Ti3Gd4O12 (space group R-3); ML-r2SCAN; electronic permittivity by r2SCAN 5.42